Machine-learning estimates, not calculations

4H-SiC, N-on-Si substitution with a single Ga atom replacing C as its nearest neighbour by surrogate HSE06 (remark: shallow levels aren't counted) -> transition level for +1/0 relative to the VBM 0.68 eV
diamond cubic Si (space group Fd-3m), interstitial Be next to interstitial vanadium (V, which isn't a vacancy) by estimated hybrid DFT (HSE06) (remark: shallow levels aren't counted) -> (2+/+) level relative to the valence band maximum 0.09 eV
monoclinic HfO2, La_Hf-O_i pair by ML-HSE06 (remark: shallow levels aren't counted) -> +1/0 ionization level above the VBM 1.22 eV
wurtzite GaN (space group P63mc), I on N's site next to interstitial Cr by ML-HSE06 (remark: shallow levels aren't counted) -> +5/+4 ionization level above the VBM 0.01 eV
alpha-Al2O3, nearest-neighbor pair of Ca at an Al site and a Be_Al substitution by surrogate HSE06 (remark: shallow levels aren't counted) -> ε(-1/-2) above the valence band maximum 2.12 eV
quartz (SiO2) (space group P3221), O interstitial next to substitutional B on the Si site by surrogate HSE06 (remark: shallow levels aren't counted) -> energy of the +1/0 transition above the valence band top 1.23 eV
monoclinic ZrO2, H_i defect and B on the Zr sublattice on neighbouring sites by surrogate HSE06 (remark: shallow levels aren't counted) -> ε(+1/0) above the valence band maximum 0.72 eV
germanium, oxygen at a germanium site next to an oxygen interstitial by estimated HSE06 (remark: shallow levels aren't counted) -> transition level for +2/+1 relative to the VBM 0.11 eV
monoclinic Ga2O3, first-neighbour pair formed by Ta substituting for Ga and Sr substituting for Ga by ML-predicted HSE06 (remark: shallow levels aren't counted) -> thermodynamic +1/0 level above the valence band 3.8 eV
HfZrO4 (space group Pc), Hf_O-Na_i pair, an ordered alloy by ML-estimated HSE06 (remark: shallow levels aren't counted) -> ε(+5/+3) − E_V 3.13 eV
h-BN (space group P63/mmc), Ni interstitial beside Ag substituting for B by estimated HSE06 (remark: shallow levels aren't counted) -> transition level for -1/-2 relative to the VBM 4.67 eV